Rough figures, taken from calculations and perturbed at random

| Formula | Space group | Case | Method | Remark | Result |
|---|---|---|---|---|---|
| GaN | - | Ar_{i} diffusion, neutral | approximate DFT-r2SCAN | - | migration energy barrier E_m parallel to the (0 0 1) plane 1.56 eV |
| hexagonal La2O3 | P-3m1 | Si substituting for La adjacent to a La vacancy defect (Si_{La}–Vac_{La}) | approximate DFT-HSE06 | the host may rearrange around Si_La–v_La(-4); Si_La–v_La(-4) may not be converged; Si_La–v_La can rearrange into a lower defect | trap level E_t − E_v (2-/4-) 5.27 eV |
| Si | - | substitutional Bi adjacent to the H interstitial (Bi_{Si}–H_{i}) | approximate DFT-HSE06 | - | complex binding energy (> 0 is attractive) for E_F at the VBM -0.67 eV |
| monoclinic HfO2 | P21/c | Sn on Hf's site next to Y on Hf's site | approximate DFT-HSE06 | - | trap level E_t − E_v (+/0) 0.54 eV |
| GaSb | - | Cu_{i} diffusion, +1 charge state | approximate DFT-HSE06 | - | E_m (3D) 0.42 eV |
| alpha-Al2O3 | R-3c | F substituting for O adjacent to Zr substituting for Al (F_{O}–Zr_{Al}) | approximate DFT-HSE06 | - | complex binding energy (> 0 is attractive) for (F_{O}–Zr_{Al})^{••} formed from F_{O}^{•} + Zr_{Al}^{•} -0.58 eV |
| 4H-SiC | - | Si-on-C antisite defect adjacent to vanadium substituting for Si | approximate DFT-HSE06 | - | trap level E_t − E_v (2+/+) 1.12 eV |
| InGaZnO4 | P2/m | W on In's site next to a vacancy of Ga, an ordered alloy | approximate DFT-HSE06 | W_In–v_Ga can rearrange into a lower defect | trap level E_t − E_v (2+/+) 0.73 eV |
| zinc-blende BAs | - | As-on-B antisite defect adjacent to a B vacancy defect (As_{B}–Vac_{B}) | approximate DFT-HSE06 | - | complex binding energy (> 0 is attractive) for (As_{B}–Vac_{B})^{×} formed from As_{B}^{•} + Vac_{B}′ 2.59 eV |
| MgO | Fm-3m | Ga on Mg's site next to Li on Mg's site | approximate DFT-HSE06 | - | trap level E_t − E_v (0/2-) 6.24 eV |
| monoclinic Ga2O3 | - | C substituting for O adjacent to Ti substituting for Ga (C_{O}–Ti_{Ga}) | approximate DFT-HSE06 | - | complex binding energy (> 0 is attractive) for (C_{O}–Ti_{Ga})^{•} formed from C_{O}^{×} + Ti_{Ga}^{•} -0.06 eV |
| quartz-type GeO2 | - | P substituting for Ge adjacent to an O vacancy defect (P_{Ge}–Vac_{O}) | approximate DFT-HSE06 | P_Ge–v_O(+3) has rearranged away from the named sites; P_Ge–v_O(+3) may not be converged | trap level E_t − E_v (3+/+) 2.12 eV |
| wurtzite AlN | P63mc | Hf on Al's site next to Zr on Al's site | approximate DFT-HSE06 | - | trap level E_t − E_v (+/0) 4.34 eV |
| monoclinic ZrO2 | P2_1/c | vacancy-mediated Ga diffusion on the Zr sublattice, monoclinic, -5 charge state | approximate DFT-r2SCAN | The guest and the vacancy have formal charges of one sign, so they may repel, and be kept together only by the definition | migration barrier height along [0 1 0] 2.48 eV |
| wurtzite ZnO | P63mc | Ag on Zn's site next to Mg on Zn's site | approximate DFT-HSE06 | - | complex binding energy (> 0 is attractive) for neutral pair from neutral constituents 0.39 eV |
| molybdenite (MoS2) | P6_3/mmc | O substituting for S adjacent to a S vacancy defect (O_{S}–Vac_{S}) | approximate DFT-HSE06 | - | trap level E_t − E_v (0/-) 0.78 eV |